Rough figures, taken from calculations and perturbed at random

formula  space group  case  functional  remark  result
monoclinic hafnia  P2₁/c  In-La pair (In_Hf–La_Hf)  approximate hybrid DFT (HSE06)  -  binding energy (positive if they attract) (In_Hf(-1) + La_Hf(-1) → In_Hf–La_Hf(-2)) -0.17 eV
zirconium silicate (ZrSiO₄)  I4₁/amd  vacancy-H pair (V_Zr–Hᵢ)  approximate hybrid DFT (HSE06)  v_Zr(-4) may not be converged  binding energy (positive if they attract) (Fermi level at mid-gap) 2.82 eV